{"compound": "TiN(001) on SiC(11−20) (4H structure)", "method": "ML-r2SCAN+rVV10 with HSE06 band edges", "Φ_Bn [eV]": 1.54}